Formula & Space group & System & Functional & Total magnetic moment change ΔM upon vacancy formation [Bohr magnetons] \\
\hline
kesterite Ag$_{2}$ZnSnTe$_{4}$ & - & neutral Ag vacancy & ML-r2SCAN+rVV10 & 0.00 \\
Zr$_{3}$PtC$_{2}$ & P6$_{3}$/mmc, hexagonal & neutral Pt vacancy & ML-r2SCAN & 0.00 \\
HfWO$_{4}$ & C2/m, monoclinic & neutral O vacancy & ML-r2SCAN & 0.01 \\
Hf3TiC4 & R-3m & neutral C vacancy & ML-r2SCAN & 0.00 \\
Ca$_{2}$Y$_{2}$O$_{5}$ & P2$_{1}$/m, monoclinic & neutral O vacancy & ML-r2SCAN & 0.00 \\
BiTeO$_{4}$ & Pnna, orthorhombic & neutral Bi vacancy & ML-r2SCAN & 0.93 \\
IrPdSn$_{4}$ & P4/mmm, tetragonal & neutral Pd vacancy & ML-r2SCAN & 0.00 \\
BaMgTi2O6 & Amm2 & neutral O vacancy & ML-r2SCAN & 0.01 \\
KCaAsTe$_{3}$ & P2$_{1}$/c, monoclinic & neutral Ca vacancy & ML-r2SCAN+rVV10 & 0.00 \\
Ba2NiRh & Amm2 & neutral Ba vacancy & ML-r2SCAN & 0.01 \\
Ni$_{5}$Rh$_{6}$P & P$\bar{3}$m1, trigonal & neutral Rh vacancy & ML-r2SCAN & -0.43 \\
KAl$_{31}$O$_{48}$ & R3, rhombohedral & neutral O vacancy & ML-r2SCAN & -0.04 \\